Machine-learning estimates, not calculations

{"formula": "TaON (11-1) (P21/c)/SrZnO2 (101) (Pnma)", "xc": "ML-predicted r2SCAN+rVV10", "ideal work of separation [J/m2]": 1.4}
{"formula": "Sb2Te (0001) (P-3m1)/CaAgAs (0001) (P-62m)", "xc": "ML-predicted r2SCAN+rVV10", "remark": "this method failed a lab check: work of separation", "ideal work of separation [J/m2]": 0.6}
{"formula": "PbS (111) (Fm-3m)/Rb2O (111) (Fm-3m)", "xc": "ML-predicted r2SCAN+rVV10", "ideal work of separation [J/m2]": 0.9}
{"formula": "P21/m Pt6Si5(001) on C2/m ZnV2O6(001)", "xc": "ML-predicted r2SCAN+rVV10", "remark": "this method failed a lab check: work of separation", "ideal work of separation [J/m2]": 0.9}
{"formula": "ThOTe (001) (P4/nmm)/RbCaF3 (100) (Pm-3m)", "xc": "ML-predicted r2SCAN+rVV10", "ideal work of separation [J/m2]": 0.3}
{"formula": "NiB (010) (Cmcm)/Nb2Se3 (10-1) (P21/m)", "xc": "ML-predicted r2SCAN+rVV10", "ideal work of separation [J/m2]": 1}
{"formula": "Ni3C (01-12) (R-3c)/NiSi (001) (Pnma)", "xc": "ML-predicted r2SCAN+rVV10", "ideal work of separation [J/m2]": 4.2}
{"formula": "NiAs (10-10) (P63/mmc)/Ag3Sn (100) (Pmmn)", "xc": "ML-predicted r2SCAN+rVV10", "ideal work of separation [J/m2]": 1.3}
{"formula": "WB (001) (I41/amd)/LiC (101) (Immm)", "xc": "ML-predicted r2SCAN+rVV10", "remark": "this method failed a lab check: work of separation", "ideal work of separation [J/m2]": 1.1}
{"formula": "LuIr2 (100) (Fd-3m)/HfZrO4 (001) (P-1) [baddeleyite (001)]", "xc": "ML-predicted r2SCAN+rVV10", "remark": "this method failed a lab check: work of separation", "ideal work of separation [J/m2]": 2.5}
{"formula": "YScO3 (100) (Pnma)/Ge (110) (Fd-3m)", "xc": "ML-predicted r2SCAN+rVV10", "ideal work of separation [J/m2]": 1.3}
{"formula": "TbAs (100) (Fm-3m)/RuSe2 (100) (Pa-3)", "xc": "ML-predicted r2SCAN+rVV10", "remark": "this method failed a lab check: work of separation", "ideal work of separation [J/m2]": 1.2}
{"formula": "V2GaC (10-10) (P63/mmc)/PtIn2 (110) (Fm-3m)", "xc": "ML-predicted r2SCAN+rVV10", "ideal work of separation [J/m2]": 1.6}
{"formula": "SrRuO3 (010) (Pnma)/WO3 (001) (P4/nmm)", "xc": "ML-predicted r2SCAN+rVV10", "remark": "this method failed a lab check: work of separation", "ideal work of separation [J/m2]": 1.2}
{"formula": "RbErS2 (10-14) (R-3m)/WSe2 (0001) (P63/mmc)", "xc": "ML-predicted r2SCAN+rVV10", "ideal work of separation [J/m2]": 0.3}
{"formula": "HfMo2 (111) (Fd-3m)/IrO2 (101) (P42/mnm)", "xc": "ML-predicted r2SCAN+rVV10", "ideal work of separation [J/m2]": 5.8}
{"formula": "PrPt2 (100) (Fd-3m)/Ag2ZnSnS4 (001) (I-42m)", "xc": "ML-predicted r2SCAN+rVV10", "remark": "this method failed a lab check: work of separation", "ideal work of separation [J/m2]": 2.2}
{"formula": "Nb3Sn (110) (Pm-3n)/Ba2ZnBi2 (010) (Ibam)", "xc": "ML-predicted r2SCAN+rVV10", "remark": "this method failed a lab check: work of separation", "ideal work of separation [J/m2]": 1.5}
{"formula": "LaZn5 (11-21) (P6/mmm)/BeSiN2 (010) (Pna21)", "xc": "ML-predicted r2SCAN+rVV10", "remark": "this method failed a lab check: work of separation", "ideal work of separation [J/m2]": 2}
{"formula": "Cmce KO(111) on I4/mmm Ba2ZnN2(101)", "xc": "ML-predicted r2SCAN+rVV10", "ideal work of separation [J/m2]": 0.6}
{"formula": "I4/mmm TaNi2(112) on P-3m1 TiTe2(0001)", "xc": "ML-predicted r2SCAN+rVV10", "ideal work of separation [J/m2]": 1.7}
{"formula": "I4/mmm Ba2ZnN2(001) on P42/mnm GeO2(100)", "xc": "ML-predicted r2SCAN+rVV10", "ideal work of separation [J/m2]": 1}
{"formula": "LaRh (010) (Cmcm)/HfH2 (101) (I4/mmm)", "xc": "ML-predicted r2SCAN+rVV10", "ideal work of separation [J/m2]": 1.5}
{"formula": "V3Si (100) (Pm-3n)/Au (111) (Fm-3m)", "xc": "ML-predicted r2SCAN+rVV10", "ideal work of separation [J/m2]": 3.1}